Machine-learning estimates, not calculations

estimated HSE06 run on wurtzite AlN [P63mc], Fe on Al's site next to interstitial N finished: binding energy (positive if they attract) (Fe_Al(-1) + N_i(-3) → Fe_Al–N_i(-4)) = -0.54 eV